Neural-network predictions (not simulated directly):

ML-r2SCAN run on BaAlB4O8(OH)·H2O in C2/c finished: G-modulus = 28.2 GPa
ML-r2SCAN+rVV10 run on monoclinic Tl2Sn3S6 in C2/m, no. 12 finished: G-modulus = 17.2 GPa
ML-r2SCAN run on rhombohedral Au2GaTa in R3m, no. 160 finished: G-modulus = 36.6 GPa
ML-r2SCAN run on InNbTe4 in Imma finished: G-modulus = 13.3 GPa